Surrogate-model predictions

zinc-blende GaAs (F-43m), substitutional Ta on the Ga sublattice paired with a F_i interstitial; ML-estimated HSE06; complex binding energy for total charge -1: 0.39 eV
beta-Si3N4 (P63/m), first-neighbour pair formed by substitutional Ca on the Si site and one Al atom in place of a host Si atom; surrogate HSE06; energy released by the reaction Al_Si(-1) + Ca_Si(0) → Al_Si–Ca_Si(-1): 0.37 eV
wurtzite GaN (P63mc), N_i defect adjacent to a single K interstitial; estimated HSE06; binding energy (positive if they attract) (between neutral defects): 1.79 eV
zircon-type HfSiO4, Na_Hf-W_Si pair; estimated HSE06; energy gain upon Na_Hf(-3) + W_Si(+2) → Na_Hf–W_Si(-1): 2.34 eV
cubic CdTe, 1NN complex of one Ge atom in place of a host Cd atom with Fe occupying one Cd site; ML-predicted HSE06; pair binding energy (Fe_Cd(0) + Ge_Cd(0) → Fe_Cd–Ge_Cd(0)): 0.16 eV
3C-SiC (F-43m), complex of a fluorine atom occupying a silicon site and a V_Si vacancy; ML-predicted HSE06; reaction energy gain for F_Si(+2) + v_Si(0) → F_Si–v_Si(+2): 1.85 eV
wurtzite ZnO, C_Zn-O_Zn pair; ML-estimated HSE06; binding energy with pair and constituents neutral: 3.01 eV
zinc-blende InP, nearest-neighbour pair of the Mn interstitial and Ta occupying one In site; ML-HSE06; energy released by the reaction Ta_In(+1) + Mn_i(0) → Ta_In–Mn_i(+1): 0.56 eV
germanium, 1NN complex of Fe at a site normally held by Ge with the Ga_Ge substitutional defect; ML-estimated HSE06; reaction energy gain for Fe_Ge(0) + Ga_Ge(-1) → Fe_Ge–Ga_Ge(-1): 0.04 eV
periclase (MgO), B on Mg's site next to interstitial N; ML-predicted HSE06; charge-neutral pair binding energy: 5.24 eV
fluorite CaF2, interstitial C next to interstitial H; ML-predicted HSE06; fixed-charge binding energy for C_i(0) + H_i(+1) → C_i–H_i(+1): 1.28 eV
baddeleyite (ZrO2), In at a site normally held by Zr and the Ti-on-Zr substitution on neighbouring sites; ML-HSE06; pair binding energy for a Fermi level at the host's own trapped hole's level: 0.02 eV
HfZrO4 (Pc), C_O substitutional defect with Be on the Hf sublattice as its nearest neighbour, an ordered alloy; estimated HSE06; binding energy (positive if they attract) (Be_Hf(-2) + C_O(+2) → Be_Hf–C_O(0)): 2.63 eV
crystalline InGaZnO4, with Ga and Zn ordered in rows, Sb_Ga-H_i pair; surrogate HSE06; binding energy (positive if they attract) (between neutral defects): -0.38 eV
α-quartz SiO2, substitutional P on the Si site next to P at a site normally held by O; ML-HSE06; stabilization energy of the pair in P_O(-1) + P_Si(+1) → P_O–P_Si(0): 2.56 eV
θ-Al2O3 (C2/m), nearest-neighbor pair of Ti on the Al site and Te on the O site; ML-predicted HSE06; reaction energy gain for Te_O(+1) + Ti_Al(+1) → Te_O–Ti_Al(+2): -0.08 eV
fluorite CeO2, Sr at a site normally held by Ce as a nearest neighbour of Ce at an interstitial site; ML-HSE06; binding energy of the complex formed via Sr_Ce(-2) + Ce_i(+2) → Sr_Ce–Ce_i(0): 1.09 eV
wurtzite AlN, Li_Al-P_N complex; ML-predicted HSE06; binding energy for Li_Al(-2) + P_N(0) → Li_Al–P_N(-2): 0.32 eV
cubic In2O3, C_i interstitial next to a F_i interstitial; ML-HSE06; binding energy of the complex formed via C_i(+2) + F_i(-1) → C_i–F_i(+1): 1.22 eV
bulk 2H-MoS2, substitutional Cl on the S site directly beside the N interstitial; estimated HSE06; binding energy of the complex formed via Cl_S(+1) + N_i(0) → Cl_S–N_i(+1): 0.24 eV
C (Fd-3m), Cl at an interstitial site adjacent to interstitial Co; surrogate HSE06; binding energy at E_F = mid-gap: 1 eV
zinc-blende GaSb (F-43m), Cl_Sb substitutional defect adjacent to Zr substituting for Ga; ML-HSE06; fixed-charge binding energy for Cl_Sb(+1) + Zr_Ga(+1) → Cl_Sb–Zr_Ga(+2): 0.19 eV
quartz-type GeO2, first-neighbour pair formed by P at a site normally held by Ge and a single Mn interstitial; ML-predicted HSE06; binding energy (positive if they attract) (P_Ge(+1) + Mn_i(+2) → P_Ge–Mn_i(+3)): -1.26 eV
Si-I, Pd_Si substitutional defect and one F atom in an interstitial position side by side; ML-predicted HSE06; binding energy (positive if they attract) (Pd_Si(-1) + F_i(+1) → Pd_Si–F_i(0)): 1.05 eV
anatase TiO2 (I41/amd), nearest-neighbour pair of the W-on-Ti substitution and N on the O sublattice; estimated HSE06; stabilization energy of the pair in N_O(+5) + W_Ti(+2) → N_O–W_Ti(+7): -0.83 eV
β-Ga2O3, vacancy on the Ga sublattice directly beside interstitial F; ML-estimated HSE06; binding energy with the Fermi level at the host's own trapped hole's level: 0.26 eV
zinc-blende BAs, F_As-Mn_B complex; surrogate HSE06; binding energy (positive if they attract) (F_As(+2) + Mn_B(0) → F_As–Mn_B(+2)): 1.13 eV
zinc-blende ZnTe, As substituting for Zn next to a Zn vacancy; estimated HSE06; complex binding energy for total charge -2: 0.15 eV
BN (F-43m), C_N-Li_B pair; ML-HSE06; fixed-charge binding energy (q = +1): 2.2 eV
baddeleyite-type HfO2, La_Hf-N_i pair; ML-HSE06; pair binding energy for a Fermi level at the host's own trapped hole's level: 0.45 eV
bixbyite Sc2O3, complex of molybdenum at a scandium site and an extra, interstitial hydrogen atom; estimated HSE06; complex binding energy for total charge +2: -0.14 eV
rutile SnO2, 1NN complex of substitutional Ca on the Sn site with F at an interstitial site; ML-HSE06; Fermi-level-dependent binding energy at the conduction band's bottom: -0.31 eV